These calculated values have been blurred a little, so none is exact

| Crystal | Case | Functional | Remark | Energy released by the reaction Ti_Hf(-1) + F_i(-1) → Ti_Hf–F_i(-2) [eV] |
|---|---|---|---|---|
| monoclinic HfO2 | titanium at a hafnium site next to a fluorine atom at an interstitial site | approximate HSE06 | Ti_Hf–F_i can rearrange into a lower defect; F_i can rearrange into a lower defect | -0.25 |